ML-DFT (r2SCAN) predicts that Rb9Ca3MnH20 (P1) has an estimated derivative of the smallest direct gap with respect to ln V of 0.17 eV.
ML-DFT (r2SCAN) gives Pr4NS3Cl3 (P-1) an elastic modulus (E) of 57 GPa.
ML-r²SCAN+rVV10 gives BaNbO3 (111) deposited on LaSn3 (111) a shortest interatomic distance across the interface of 2.82 Å.
ML-DFT (r2SCAN) predicts that Fe3ZnSn2 (P6/mmm) has an interband part of Im ε(ω) at a photon energy of 3 eV of 14.1.
ML-DFT (r2SCAN) gives La3Y2Ti3In10Au3 (P-3m1) a product of electrical resistivity ρ and carrier mean free path λ of 36.1 ×10⁻¹⁶ Ω m².
ML-DFT (r2SCAN) predicts that MgCrP4O12 (P63/mmc) has a magnetization of 0.146 T.
ML-DFT-PBEsol predicts that BaAlSiO4F (P21/c) has a total magnetic moment per atom of 0.000 μB per atom.
ML-DFT (r2SCAN) gives Mg2VAsO7 (C2/m) a dE_g/dP of 13 meV/GPa.